# ML estimates for known or invented materials (not first-principles results)

Calculations on Ru₂MnSi (space group P4/mmm, #123) with ML-r²SCAN yield a transverse sound speed of 3.9 km/s.

Calculations on AlHfMg₂ (space group Fm3̄m, #225) with ML-r²SCAN yield a transverse sound speed of 2.9 km/s.

With ML-r²SCAN, we obtain for In₄NiY₅ (space group P4/mmm, #123) a transverse sound speed of 2.1 km/s.

With ML-r²SCAN, we obtain for CuPd₂Ba₂ (space group Immm, #71) a transverse sound speed of 1.5 km/s.

Calculations on NiS₂O₇ (space group Pmn2₁, #31) with ML-r2SCAN+U yield a transverse sound speed of 3.2 km/s.

Calculations on RhLa₆Ge₂ (space group P6̄2m, #189) with ML-r²SCAN yield a transverse sound speed of 1.6 km/s.

With ML-r²SCAN, we obtain for Cu4AuAl (space group C2/m) a transverse sound speed of 2.0 km/s.

With ML-r²SCAN, we obtain for Pt₇Ni₄Y₃ (space group C2/m, #12) a transverse sound speed of 2.2 km/s.

Calculations on InHf₄C₃ (space group P6₃/mmc, #194) with ML-r²SCAN yield a transverse sound speed of 3.3 km/s.

With ML-r2SCAN+rVV10, we obtain for Al₂AsSe₄ (space group P4/nnc, #126) a transverse sound speed of 2.3 km/s.

Calculations on SrCo2(PO4)2F2 (space group P-1) with ML-r2SCAN+U yield a transverse sound speed of 3.3 km/s.

With ML-r²SCAN, we obtain for Nb5CoNiB2C5 (space group I-4m2) a transverse sound speed of 4.9 km/s.

With ML-r²SCAN, we obtain for Hg₆TaPO₃ (space group P1, #1) a transverse sound speed of 1.11 km/s.

With ML-r²SCAN, we obtain for PtIrLa₂ (space group Amm2, #38) a transverse sound speed of 1.5 km/s.

Calculations on IrNi₂Y₂ (space group Immm, #71) with ML-r²SCAN yield a transverse sound speed of 1.9 km/s.

Calculations on CaRh3Ge (space group P4mm) with ML-r²SCAN yield a transverse sound speed of 2.5 km/s.

Calculations on Ni₂HfGdB₃ (space group R3m, #160) with ML-r²SCAN yield a transverse sound speed of 3.4 km/s.

Calculations on La₄Zr₆Ti₃As₂Ru (space group P2₁/c, #14) with ML-r²SCAN yield a transverse sound speed of 2.3 km/s.

Calculations on SnAs₄S₇ (space group P3̄m1, #164) with ML-r2SCAN+rVV10 yield a transverse sound speed of 2.5 km/s.

Calculations on Sr2MgPd3Sb4 (space group P-4m2) with ML-r²SCAN yield a transverse sound speed of 1.8 km/s.

With ML-r²SCAN, we obtain for CuSnP (space group F-43m) a transverse sound speed of 1.9 km/s.

With ML-r²SCAN, we obtain for ZnAl₂Ti₆ (space group P6̄2m, #189) a transverse sound speed of 3.7 km/s.

With ML-r²SCAN, we obtain for Al₄Pt₆Sr (space group P6̄m2, #187) a transverse sound speed of 2.2 km/s.

With ML-r²SCAN, we obtain for Rh₂ScSi (space group I4/mmm, #139) a transverse sound speed of 3.1 km/s.